crystal & symmetry & theory & result \\
\hline
tetragonal V-Cu-Fe compound V$_4$CuFe & P4/mmm & ML-r2SCAN & states at Fermi level 0.76 per eV per atom \\
Cs2Ba2Ca2Mo4O17 & P31c & ML-r2SCAN & electron polaron binding 309 meV \\